| Formula | Symmetry | System | Theory | Remark | Transition level ε(0/−1) measured down from the CBM [eV] |
|---|---|---|---|---|---|
| Ca<sub>2</sub>CSnSi<sub>2</sub>O<sub>10</sub> | P-1, no. 2 | Sb at the Sn position | ML-HSE06 | further charges may be stable | 1.56 |